Surrogate-model predictions for materials that may not exist (not first-principles results)

We ran ML-r2SCAN+U on škáchaite (CaCo(CO3)2) and found that its vibrational Helmholtz energy A_vib at 298 K is 81 meV per atom.
When Eu5Ga2N4 (space group Cmce) is calculated with ML-r2SCAN, the vibrational Helmholtz energy A_vib at 298 K is -14 meV per atom.
When Ra3Zn3Ni2O8 (space group R-3) is calculated with ML-r2SCAN+U, the vibrational Helmholtz energy A_vib at 298 K is 4 meV per atom.
We ran ML-r2SCAN+U on Ba4Zn3O7(NbO3) (space group Amm2) and found that its vibrational Helmholtz energy A_vib at 298 K is 7 meV per atom.
We ran ML-r2SCAN on La11Lu3Sc2O24 (space group C2) and found that its vibrational Helmholtz energy A_vib at 298 K is 17 meV per atom.
We ran ML-r2SCAN+U on Ca4Mn3O7(BO3) (space group Amm2) and found that its vibrational Helmholtz energy A_vib at 298 K is 45 meV per atom.
We ran ML-r2SCAN on TcGe (space group P213) and found that its vibrational Helmholtz energy A_vib at 298 K is -13 meV per atom.
When Mn9V6Si2O28 (space group I4/mmm) is calculated with ML-r2SCAN, the vibrational Helmholtz energy A_vib at 298 K is 46 meV per atom.
We ran ML-r2SCAN+rVV10 on YBiHgO4 (space group C2/m) and found that its vibrational Helmholtz energy A_vib at 298 K is 7 meV per atom.
We ran ML-r2SCAN on La3SbO7 (space group Cmcm) and found that its vibrational Helmholtz energy A_vib at 298 K is 22 meV per atom.
When Zr8V3ZnHg4C7 (space group Pm-3m) is calculated with ML-r2SCAN, the vibrational Helmholtz energy A_vib at 298 K is 13 meV per atom.
We ran ML-r2SCAN on NiV5Se8 (space group P2/m) and found that its vibrational Helmholtz energy A_vib at 298 K is -19 meV per atom.
When germanium monoselenide (space group P21) is calculated with ML-r2SCAN+rVV10, the vibrational Helmholtz energy A_vib at 298 K is -41 meV per atom.
We ran ML-r2SCAN on Sr2Mg4Mo3O15 (space group P21) and found that its vibrational Helmholtz energy A_vib at 298 K is 42 meV per atom.
When InSbO4 (space group P2/c) is calculated with ML-r2SCAN, the vibrational Helmholtz energy A_vib at 298 K is 46 meV per atom.
When Be2UO5 (space group C2/c) is calculated with ML-r2SCAN, the vibrational Helmholtz energy A_vib at 298 K is 61 meV per atom.
When YNO4 (space group I41/amd) is calculated with ML-r2SCAN, the vibrational Helmholtz energy A_vib at 298 K is 71 meV per atom.
When Mn3Sn2 (space group Pnma) is calculated with ML-r2SCAN, the vibrational Helmholtz energy A_vib at 298 K is -30 meV per atom.
We ran ML-r2SCAN+rVV10 on BGeTe (space group R-3m) and found that its vibrational Helmholtz energy A_vib at 298 K is 14 meV per atom.
When BaPdPt3 (space group P4/mmm) is calculated with ML-r2SCAN, the vibrational Helmholtz energy A_vib at 298 K is -58 meV per atom.
We ran ML-r2SCAN on KNaV2O6 (space group C2/c) and found that its vibrational Helmholtz energy A_vib at 298 K is 34 meV per atom.
We ran ML-r2SCAN on Pr3NdO6 (space group Amm2) and found that its vibrational Helmholtz energy A_vib at 298 K is 16 meV per atom.
When AuPO3 (space group C2/m) is calculated with ML-r2SCAN, the vibrational Helmholtz energy A_vib at 298 K is 56 meV per atom.
When SrCdPF (space group P4/nmm) is calculated with ML-r2SCAN, the vibrational Helmholtz energy A_vib at 298 K is -22 meV per atom.
When cesium strontium chloride (space group Pnma) is calculated with ML-r2SCAN+rVV10, the vibrational Helmholtz energy A_vib at 298 K is -66 meV per atom.
When W4Zn3 (space group C2/m) is calculated with ML-r2SCAN, the vibrational Helmholtz energy A_vib at 298 K is -24 meV per atom.
When PuMn6Ge6 (space group P6/mmm) is calculated with ML-r2SCAN, the vibrational Helmholtz energy A_vib at 298 K is -11 meV per atom.
When RbLuBr4 (space group Pbcn) is calculated with ML-r2SCAN+rVV10, the vibrational Helmholtz energy A_vib at 298 K is -73 meV per atom.
When Be8IrPdO12 (space group R-3m) is calculated with ML-r2SCAN, the vibrational Helmholtz energy A_vib at 298 K is 90 meV per atom.
When Cu3WSe5 (space group P3) is calculated with ML-r2SCAN+rVV10, the vibrational Helmholtz energy A_vib at 298 K is -34 meV per atom.
We ran ML-r2SCAN on Ca2LaSbO6 (space group P21/c) and found that its vibrational Helmholtz energy A_vib at 298 K is 27 meV per atom.
We ran ML-r2SCAN on SSe (space group P42/m) and found that its vibrational Helmholtz energy A_vib at 298 K is -28 meV per atom.